AgGaOSe [I2<sub>1</sub>2<sub>1</sub>2<sub>1</sub>] by ML-r2SCAN+rVV10 and r2SCAN → hydrostatic piezoelectric strain coefficient (magnitude) 0.0 pC/N
Nd5Sc3Fe2O10 [Pm] by ML-r2SCAN (remark: 4f moments left out) → net spin moment 0.00 μB per atom
Rb<sub>2</sub>TiAsRu<sub>2</sub> [P4mm] by ML-r2SCAN → max. plasma freq. 2.9 eV
Sr<sub>3</sub>Te<sub>2</sub>Se [Immm] by ML-r2SCAN+rVV10 shifted to the HSE06 gap → birefringence at a wavelength of 589 nm 0.003
Ta<sub>14</sub>Nb<sub>9</sub>SiO<sub>25</sub> [Pmma] by ML-r2SCAN (remark: probably metallic, and in good metals electrons carry most of the heat) → minimum phonon thermal conductivity 1.4 W/m·K
Fe6Mg2C [P4/mmm] by ML-r2SCAN → worst-axis resistivity scaling figure of merit ρ<sub>0</sub> × λ 25 ×10⁻¹⁶ Ω m²
Lu<sub>4</sub>Mo<sub>3</sub>W<sub>3</sub>O<sub>24</sub> [P-42<sub>1</sub>m] by ML-r2SCAN → net spin moment 0.00 μB per atom
Li<sub>10</sub>Mg<sub>4</sub>O<sub>9</sub> [P4<sub>2</sub>/nmc], at T = 300 K by ML-r2SCAN → mode-heat-capacity-weighted average anharmonic linewidth as a percentage of frequency 2.2